Approximate values: calculated results with some random noise added.

For the Ta(Hf)-Si(Hf) complex in HfO2 (hafnium oxide) (Pca21, #29) (remark: some electrons of Si_Hf–Ta_Hf(-7) may be the host's own; Si_Hf–Ta_Hf(-7) may not be converged; some electrons of Ta_Hf(-5) may be the host's own; Ta_Hf(-5) may not be converged), approximate DFT-HSE06 gives the pairing energy for Fermi energy at the conduction band edge (> 0 is attractive) as about -1.31 eV.
If approximate DFT-HSE06 is used for the H(i)-O(N) complex in hexagonal boron nitride, the resulting pairing energy for Fermi energy at the conduction band edge (> 0 is attractive) is about 1.23 eV.
Question: For orthorhombic PbZrO3 (001) with an orthorhombic PdSe2 (001) overlayer, what is the CBM of the film relative to the substrate in approximate r²SCAN+rVV10 with HSE06 band edges? Answer: -1.87 eV.
The approximate r²SCAN (VASP, on a learned potential's structure, mesh ang: 24) number for the per-defect segregation energy of a Σ = 5 (310) grain boundary in iridium with a substitutional S solute occupying the roomy site is about -2.9 eV.
Applied to P63mc MoN(11-20) on R-3m MgB9N(0001) (remark: this method failed a lab check: a barrier's change between two metals on one substrate), approximate r²SCAN+rVV10 with HSE06 band edges gives the E_c − E_F at the interface as 0.92 eV.
In the approximate DFT-r2SCAN description of interstitial copper at the interface of silicon grown on (001)-oriented Si0.75Ge0.25 (incorporated dose: 0.83x10^14 at/cm2) (remark: the alloy is an ordered stand-in), the interfacial segregation energy (Si bulk reference) is 0.0 eV.
In the approximate DFT-r2SCAN description of Zn incorporated on Ge or Si sites at the boundary between the Si0.5Ge0.5 layer and the underlying Si(111) (incorporated dose: 0.65x10^14 at/cm2) (remark: the alloy is an ordered stand-in), the interfacial segregation energy (Si bulk reference) is -0.40 eV.
Entry for the V(Ga)-Mn(Ga) complex in hexagonal gallium nitride: approximate DFT-HSE06 transition level ε(0/-) measured from the VBM = about 1.16 eV.
Checked the approximate DFT-r2SCAN E(Ge site, 1st atomic layer of Ge) − E(main interface site) for substitutional Te on the Ge site at the GaAs/Ge(110) interface (incorporated dose: 1.46x10^14 at/cm2) and got about 0.04 eV.
Property: transition level ε(+/0) measured down from the CBM; system: the Si(Hf)-La(Zr) complex in ordered Hf0.5Zr0.5O2 (Pc, #7, ordered alloy structure) (remark: the host may rearrange around La_Zr–Si_Hf(+1)); approximate DFT-HSE06 value: 4.8 eV.
For Te in place of As or P at the interface of In0.5Al0.5As on InP(001) (0.72×10¹⁴ per cm²), we find the approximate DFT-r2SCAN segregation energy E_seg from the InP interior to be about -0.03 eV.
Density functional theory with approximate DFT-HSE06 puts the pairing energy for Mg(In)^{0} + Zn(In)^{+} ⇌ (Mg(In)-Zn(In))^{+} (> 0 is attractive) for the Zn(In)-Mg(In) complex in bixbyite indium oxide (remark: the host may rearrange around Mg_In–Zn_In(+1); the host may rearrange around Zn_In(+1)) at about 1.39 eV.
The approximate r²SCAN+rVV10 with HSE06 band edges functional places the E_c − E_F at the interface for Tl (0001) in contact with SrO (001) at about 2.60 eV.
The approximate DFT-HSE06 prediction for the pairing energy for neutral defects (> 0 is attractive) of the Si(As)-S(As) complex in zinc blende gallium arsenide is about 1.58 eV.
The approximate DFT-r2SCAN value of the migration energy along [0 1 0] for H(i) migration in Si2N2O (disilicon dinitride oxide) (Cmc21, #36, orthorhombic, q = -1) is about 0.8 eV.
Approximate dielectric-dependent hybrid+SOC predicts the VBM of the first layer relative to the second layer for the La0.5Bi0.5LuO3/BiYO3 interface, (001) orientation, at the in-plane lattice constant of La0.5Bi0.5LuO3 to be about -0.24 eV.
